Surrogate-model predictions

Calculations on CuAu-I-type MnPt (001) grown on hexagonal WSe2 (0001) with ML-predicted r2SCAN+rVV10 (remark: this method failed a lab check: work of separation) yield a work of separation W_sep of 1.06 J m⁻².

With ML-predicted r2SCAN+rVV10, we obtain for fcc Cu (111) grown on face-centered cubic Pt (110) a work of separation W_sep of 3.91 J m⁻².

Calculations on cubic LaSb (100) grown on cubic NaBr (100) with ML-predicted r2SCAN+rVV10 (remark: this method failed a lab check: work of separation) yield a work of separation W_sep of 0.24 J m⁻².

With ML-predicted r2SCAN+rVV10, we obtain for Fm-3m Al(110) on P-3m1 Mg3Sb2(01-11) (remark: this method failed a lab check: work of separation) a work of separation W_sep of 0.7 J m⁻².

With ML-predicted r2SCAN+rVV10, we obtain for a CuZn (110)/YB-terminated YB2 (11−21) stack (remark: this method has passed no lab check, and failed one on pairs that react) a work of separation W_sep of 2.63 J m⁻².

With ML-predicted r2SCAN+rVV10, we obtain for F-43m InP(110) on Pca21 ZrO2(110) a work of separation W_sep of 0.73 J m⁻².

With ML-predicted r2SCAN+rVV10, we obtain for F-43m GaP(110) on F-43m ScNiBi(110) a work of separation W_sep of 1.42 J m⁻².

Calculations on NaCl-type NaI (110) grown on β-BeO2H2 (001) with ML-predicted r2SCAN+rVV10 yield a work of separation W_sep of 0.37 J m⁻².

Calculations on orthorhombic BaPd (010) grown on tetragonal YSi2 (001) with ML-predicted r2SCAN+rVV10 yield a work of separation W_sep of 1.37 J m⁻².

With ML-predicted r2SCAN+rVV10, we obtain for cubic CoSi (111) grown on cubic Laves phase NdMg2 (111) a work of separation W_sep of 3.59 J m⁻².

With ML-predicted r2SCAN+rVV10, we obtain for cubic LaRh2 (110) grown on tetragonal Si3Ge (112) [diamond structure (110)] (remark: this method failed a lab check: work of separation) a work of separation W_sep of 3.57 J m⁻².

With ML-predicted r2SCAN+rVV10, we obtain for Fm-3m HfC(100) on P6/mmm ThNi2(10-10) a work of separation W_sep of 3.14 J m⁻².

With ML-predicted r2SCAN+rVV10, we obtain for cubic BaF2 (110) grown on tetragonal ZnSnAs2 (110) a work of separation W_sep of 0.62 J m⁻².

Calculations on R-3m Sb2Te2Se(0001) on P4/nmm Ba2OTe(001) with ML-predicted r2SCAN+rVV10 yield a work of separation W_sep of 0.35 J m⁻².

With ML-predicted r2SCAN+rVV10, we obtain for body-centered cubic Na (100) grown on orthorhombic MoGe2 (001) a work of separation W_sep of 1.55 J m⁻².

Calculations on hexagonal Mo2GaC (10-10) grown on orthorhombic PtO2 (110) with ML-predicted r2SCAN+rVV10 (remark: this method failed a lab check: work of separation) yield a work of separation W_sep of 2.65 J m⁻².